Predictions of a model fitted to DFT for possibly hypothetical materials:

[ML-DFT-HSE06] NbPrNaAgO5 (P4/nmm, No. 129), (001) slab, from the bulk band edges (remark: 4f levels left out): IP = 5.5 eV
[ML-DFT-r2SCAN] Bi2BaF8 (C2/m, No. 12), (001) slab, from the bulk band edges: IP = 6.8 eV
[ML-DFT-r2SCAN] TeSe2 (P212121), (001) surface, from the bulk band edges: IP = 5.3 eV
[ML-r2SCAN+rVV10] TlRhI4 (P21/c), (100) surface, from the bulk band edges: IP = 5.6 eV
[ML-DFT-HSE06] SrMnC2O7 (P-1), (-221) surface, from the bulk band edges: IP = 7.2 eV
[ML-DFT-HSE06] AcCN2Br (P21/m, No. 11), (10-2) slab, from the bulk band edges: IP = 6.5 eV
[ML-DFT-r2SCAN] Mn2Fe2O9 (P212121, No. 19), (102) slab, from the bulk band edges: IP = 7.5 eV
[ML-r2SCAN+rVV10] SmCsO2 (R-3m, No. 166), (0001) slab, from the bulk band edges (remark: 4f levels left out): IP = 1.9 eV
[ML-DFT-r2SCAN] GaAsO4 (C2), (30-1) surface, from the bulk band edges: IP = 9.4 eV
[ML-DFT-HSE06] AcYP2 (R-3m, No. 166), (10-14) slab, from the bulk band edges: IP = 4.1 eV
[ML-r2SCAN+U] WO2F (Pc, No. 7), (010) slab, from the bulk band edges: IP = 6.6 eV
[ML-DFT-r2SCAN] LaAs5O12 (R-3m), (10-14) surface, from the bulk band edges: IP = 7.3 eV
[ML-DFT-r2SCAN] CuBaSeF (P4/nmm, No. 129), (103) slab, from the bulk band edges: IP = 3.4 eV
[ML-r2SCAN+rVV10] GeAsSe3 (R-3, No. 148), (10-14) slab, from the bulk band edges: IP = 5.4 eV
[ML-DFT-HSE06] Ho2FeSe4 (I-4, No. 82), (001) slab, from the bulk band edges (remark: 4f levels left out): IP = 6.0 eV
[ML-DFT-r2SCAN] NaSrSb (Pnma), (100) surface, from the bulk band edges: IP = 2.4 eV
[ML-DFT-HSE06] ReFr2O3F3 (Pnma, No. 62), (101) slab, from the bulk band edges: IP = 7.3 eV
[ML-DFT-r2SCAN] TlIO3 (Pnma, No. 62), (100) slab, from the bulk band edges: IP = 6.0 eV
[ML-DFT-HSE06] RbTl3Ir4I4O24 (P-1), (111) surface, from the bulk band edges: IP = 6.1 eV
[ML-DFT-r2SCAN] Pd2US3 (Cc), (010) surface, from the bulk band edges: IP = 5.3 eV
[ML-DFT-r2SCAN] BaBe2B2O6 (P212121, No. 19), (011) slab, from the bulk band edges: IP = 6.4 eV
[ML-DFT-r2SCAN] suanite (Mg2B2O5), (100) slab, from the bulk band edges: IP = 6.9 eV
[ML-DFT-HSE06] Fr3Ta3O12B2 (P-62m, No. 189), (10-10) slab, from the bulk band edges: IP = 7.2 eV
[ML-DFT-HSE06] BaSbSe2F (P-1, No. 2), (001) slab, from the bulk band edges: IP = 6.0 eV